Machine-learning estimates, not calculations

A single C atom replacing N in the first coordination shell of a single Cr interstitial in wurtzite AlN [P63mc] was studied in ML-estimated HSE06, where its energy released by the reaction C_N(0) + Cr_i(+2) → C_N–Cr_i(+2) equals 1.96 eV.
Within surrogate HSE06, the nearest-neighbour configuration of one F atom in place of a host O atom and the C-on-O substitution in wurtzite ZnO [P63mc] (remark: shallow levels aren't counted) is found to have a (+5/+3) level measured from the valence band maximum of 0.01 eV.
The nearest-neighbour pair of an interstitial Ga atom and a single Be atom replacing Ga in wurtzite GaN was studied in ML-predicted HSE06, where its binding energy (positive if they attract) (Fermi level at the conduction band's bottom) equals 2.3 eV.
Interstitial vanadium diffusion in O2 Ti1 [I41/amd] (anatase, 2+ charge state) was studied in ML-estimated DFT-HSE06, where its migration barrier equals 1.28 eV.
Within ML-predicted HSE06, Ag at a Hf site paired with Be in place of one Hf atom in monoclinic HfO2 is found to have a fixed-charge binding energy for Ag_Hf(-1) + Be_Hf(-2) → Ag_Hf–Be_Hf(-3) of 0.81 eV.
A nearest-neighbor pair of a vacancy on the O site and S in place of one O atom in alpha-Al2O3 was studied in surrogate HSE06 (remark: shallow levels aren't counted), where its position of the 0/-1 level above the VBM equals 7.53 eV.
The W interstitial [+3] in GeO2 (α-quartz) was studied in estimated r2SCAN, where its migration barrier equals 1.48 eV.
Within ML-HSE06, Ga on the P site paired with a H atom at an interstitial site in zinc-blende InP (remark: shallow levels aren't counted) is found to have a +1/0 ionization level above the VBM of 0.55 eV.